At the ML-DFT (r2SCAN) level, Mn3In7Pd21Rh in P3m1 shows an interband part of Im ε(ω) at a photon energy of 2 eV of 19.0.
At the ML-DFT (r2SCAN) level, Mg42Ag14Ir8Rh in P-3m1 shows an interband part of Im ε(ω) at a photon energy of 2 eV of 15.6.
According to ML-DFT (r2SCAN), LaOs2Si2 in I4/mmm has an interband part of Im ε(ω) at a photon energy of 2 eV of 10.2.
According to ML-DFT (r2SCAN), ZrAsO in Cmmm has an interband part of Im ε(ω) at a photon energy of 2 eV of 9.1.
According to ML-r2SCAN+rVV10, intermetallic PaCu7Bi7Pt7 in R-3m has an interband part of Im ε(ω) at a photon energy of 2 eV of 22.3.
According to ML-DFT (r2SCAN), intermetallic Ba2Cu4InZn3 in P-4m2 has an interband part of Im ε(ω) at a photon energy of 2 eV of 13.6.
According to ML-r2SCAN+rVV10, gadolinium yttrium telluride (GdY2Te4) in Cmcm has an interband part of Im ε(ω) at a photon energy of 2 eV of 2.10.
According to ML-DFT (r2SCAN), Zr2ScNi2AgPd4 in I4/m has an interband part of Im ε(ω) at a photon energy of 2 eV of 22.6.
According to ML-DFT (r2SCAN), manganese iridium gallium selenide (MnIrGaSe) in Amm2 has an interband part of Im ε(ω) at a photon energy of 2 eV of 13.9.
At the ML-DFT (r2SCAN) level, intermetallic Sr4LaIr2 in R-3m shows an interband part of Im ε(ω) at a photon energy of 2 eV of 11.1.
At the ML-r2SCAN+rVV10 level, Li2BiGeSb4 in I-42m shows an interband part of Im ε(ω) at a photon energy of 2 eV of 11.5.
According to ML-DFT (r2SCAN), intermetallic V3Mo2Mn in Cmmm has an interband part of Im ε(ω) at a photon energy of 2 eV of 28.2.
At the ML-DFT (r2SCAN) level, zirconium nickel germanide (ZrNiGe) in P-6m2 shows an interband part of Im ε(ω) at a photon energy of 2 eV of 16.0.
At the ML-DFT (r2SCAN) level, Ta8Al14In7Si2Ge in P4/mmm shows an interband part of Im ε(ω) at a photon energy of 2 eV of 23.5.
According to ML-DFT (r2SCAN), intermetallic Y2In4GaAl3 in P-4m2 has an interband part of Im ε(ω) at a photon energy of 2 eV of 30.0.
At the ML-DFT (r2SCAN) level, intermetallic HfZn3Ir3Rh in Pbca shows an interband part of Im ε(ω) at a photon energy of 2 eV of 20.3.
According to ML-DFT (r2SCAN), Pd3Zn2 in Cmcm has an interband part of Im ε(ω) at a photon energy of 2 eV of 15.0.
At the ML-r2SCAN+rVV10 level, Na3Sr2Cd5AgSb2Au in P-6m2 shows an interband part of Im ε(ω) at a photon energy of 2 eV of 17.4.
According to ML-DFT (r2SCAN), intermetallic Pd6AgGa2 in Fmmm has an interband part of Im ε(ω) at a photon energy of 2 eV of 13.7.
At the ML-DFT (r2SCAN) level, intermetallic Fe5Co8Al3 in Pm-3m shows an interband part of Im ε(ω) at a photon energy of 2 eV of 30.8.
According to ML-DFT (r2SCAN), Ge3Ir2Pt4 in C2/m has an interband part of Im ε(ω) at a photon energy of 2 eV of 24.2.
At the ML-DFT (r2SCAN) level, intermetallic Ga2MnSn2 in C2/m shows an interband part of Im ε(ω) at a photon energy of 2 eV of 31.8.
At the ML-DFT (r2SCAN) level, LaAu6Al6 in Immm shows an interband part of Im ε(ω) at a photon energy of 2 eV of 23.9.
According to ML-DFT (r2SCAN), Ba5GeN2 in P63mc has an interband part of Im ε(ω) at a photon energy of 2 eV of 9.1.